Surrogate-model predictions:

| Formula | Space group | Functional | Remark | Predicted band gap [eV] |
|---|---|---|---|---|
| Li3LaN2 | Ia-3 | ML-DFT-HSE06 | - | 2.53 |
| Na2CdSnS4 | I-4 | ML-DFT-HSE06 | - | 3.02 |
| monoclinic ZnNi$_{3}$Sb$_{9}$Pt$_{3}$Rh$_{8}$ | C2/m, #12 | ML-DFT-HSE06 | - | 0.00 |
| triclinic Na$_{10}$Y$_{6}$Br$_{8}$N$_{3}$Cl$_{11}$ | P$\bar{1}$, #2 | ML-DD-RSH-CAM | - | 5.24 |
| TlAg3S2 | P-3m1 | ML-DFT-HSE06 | - | 1.63 |
| Hg4ThO6 | Cmcm | ML-DFT-HSE06 | - | 2.19 |
| RbTaO3 | Fd-3m | ML-DD-r2SCANH with spin-orbit coupling | - | 5.53 |
| triclinic Fe$_{2}$ScSbS$_{5}$ | P$\bar{1}$, #2 | ML-DFT-HSE06 | - | 1.71 |
| LaTiSbO6 | P2/m | ML-DFT-HSE06 | - | 4.45 |
| monoclinic CsVMoF$_{6}$ | P2$_{1}$/c, #14 | ML-DFT-HSE06 | - | 2.67 |
| Ba2Am4Ta4InSi4S24 | Cc | ML-DFT-HSE06 | - | 0.46 |
| Bi23AlGe2O40 | P1 | ML-DFT-HSE06 | - | 3.51 |
| monoclinic CoIr$_{3}$(VO$_{4}$)$_{4}$ | Pm, #6 | ML-DFT-HSE06 | - | 0.50 |
| triclinic Li$_{12}$Ti$_{3}$Mn$_{4}$Se$_{2}$N$_{5}$O$_{3}$ | P1, #1 | ML-DFT-HSE06 | - | 0.35 |
| triclinic Y$_{6}$MnSiGeS$_{14}$ | P1, #1 | ML-DFT-HSE06 | - | 2.63 |
| orthorhombic Mg$_{2}$ZnTe$_{3}$ | Pmc2$_{1}$, #26 | ML-HSE06+D3 | - | 2.96 |
| monoclinic Lu$_{8}$O$_{11}$ | Cc, #9 | ML-DFT-HSE06 | - | 2.00 |
| monoclinic Sr$_{5}$MnSn$_{2}$As$_{6}$ | P2$_{1}$/c, #14 | ML-DFT-HSE06 | - | 1.12 |
| rhombohedral Nb$_{2}$Sb$_{9}$Te$_{3}$S$_{20}$ | R$\bar{3}$m, #166 | ML-DFT-HSE06 | - | 0.00 |
| triclinic C$_{20}$H$_{16}$Cl$_{6}$Br$_{4}$O$_{4}$ | P$\bar{1}$, #2 | ML-DFT-HSE06 | - | 3.38 |
| trigonal Dy$_{7}$As$_{3}$Se$_{6}$ | P$\bar{3}$1m, #162 | ML-HSE06 with spin-orbit coupling | 4f levels left out | 0.61 |
| hexagonal Ba(BF$_{4}$)$_{3}$ | P6$_{3}$/m, #176 | ML-DFT-HSE06 | - | 0.00 |
| monoclinic NiSeSO$_{5}$ | P2$_{1}$/m, #11 | ML-DFT-HSE06 | - | 4.87 |
| Rb3Ir2H9 | P63/mmc | ML-DFT-HSE06 | - | 3.67 |
| FeGeTe | P63/mmc | ML-DFT-HSE06 | - | 0.00 |
| orthorhombic Rb$_{2}$ZnO$_{2}$ | Ibam, #72 | ML-HSEsol | - | 3.58 |
| Na2Fe7O2F16 | P21 | ML-DFT-HSE06 | - | 1.46 |
| CaGa2O4 | P2/c | ML-DFT-HSE06 | - | 4.72 |
| monoclinic LiV$_{3}$Cr$_{2}$F$_{14}$ | C2/c, #15 | ML-DFT-HSE06 | - | 2.11 |
| orthorhombic Sr$_{2}$CoO$_{3}$ | Immm, #71 | ML-DFT-HSE06 | - | 2.77 |
| triclinic Ag$_{7}$HgGa$_{7}$MoTe$_{4}$S$_{12}$ | P1, #1 | ML-DFT-HSE06 | - | 1.00 |
| rhombohedral Sr$_{3}$Rh$_{4}$O$_{9}$ | R3, #146 | ML-DFT-HSE06 | - | 2.48 |